Machine-learning estimates for materials that may not exist (not simulated directly)

formula  space group  method  electronic contribution to the polarizability [Å³ per formula unit]
Co2O3Sn  No. 2  ML-r²SCAN+U and HSE06  12
Zn3Ga6Si2Ge5N16  C2/c  ML-HSE06 hybrid DFT  41
F4RaZn  No. 62  ML-HSE06 hybrid DFT  7
Mo2O12SiV3  No. 12  ML-r²SCAN+U and HSE06  29
SrAg2GeSeS3  P1  ML-HSE06 hybrid DFT  28
CuHf3NiO8  No. 12  ML-r²SCAN+U and HSE06  19
Cl6MgPt  No. 148  ML-HSE06 hybrid DFT  20
S3Sn2Tl2  No. 15  ML-r²SCAN and r²SCAN+rVV10  35
LaLiO4Si  No. 82  ML-r2SCAN meta-GGA  9
K2TaF7  Pnma  ML-HSE06 hybrid DFT  9
LiBSe2  C2/m  ML-r²SCAN and r²SCAN+rVV10  11
SrC2  C2/m  ML-HSE06 hybrid DFT  6.2
matsubaraite (O22Si4Sr4Ti5)  No. 12  ML-r2SCAN meta-GGA  50
GeInS4Y  No. 4  ML-HSE06 hybrid DFT  26
Ca3Pb4Se7  R-3m  ML-HSE06 hybrid DFT  68
KLu2U2CdP3O18  P-1  ML-r²SCAN and HSE06  35
AgCa2Te4Y  No. 139  ML-HSE06 hybrid DFT  42
Lu2O2S  No. 164  ML-HSE06 hybrid DFT  10
Bi3MgO7Rb  No. 12  ML-HSE06 hybrid DFT  27
AgBaCuF6  No. 5  ML-r²SCAN+U and HSE06  12
In3O3(PO4)  R3m  ML-r2SCAN meta-GGA  15
SbSe2Tl  No. 9  ML-HSE06 hybrid DFT  22
Ca3FeO4  No. 15  ML-HSE06 hybrid DFT  12
Ga5La3O17Sc2Ti  No. 150  ML-HSE06 hybrid DFT  41